Estimates, from a fitted model

For each compound: ML-estimated formation enthalpy [eV/atom]; ML-estimated Debye temperature [K]; ML-estimated volume per atom [Å³/atom]; ML-estimated Young modulus [gigapascals]
Na6Mn7Si7O27 is -2.58, 533, 11.09, 123
Ag8SiSe6 is -0.23, 151, 21.9, 33.9
In4C3 is 0.56, 312, 17.01, 131
SrS2O7 is -2.05, 286, 14.91, 34.0
PbGeF6 is -2.58, 265, 12.83, 60
Li0.7Si0.3 is -0.25, 546, 15.57, 70
SiGeSe4 is -0.46, 202, 26.6, 36.3
SrF5 is -2.09, 237, 15.18, 28.8
Sc4La5 is -0.07, 193, 31.6, 47.3
SrSO3 (space group P21/m) is -2.44, 353, 14.28, 71
InLa is -0.59, 184, 31.0, 56
Sc4Sb3 is -1.05, 289, 23.2, 105
SrSb is -1.07, 213, 36.1, 51
LaAl0.1Ni4.9 is -0.27, 365, 14.39, 162
SbS is -0.27, 202, 25.5, 37.5
Cu2Ta8O21 is -2.83, 429, 11.27, 207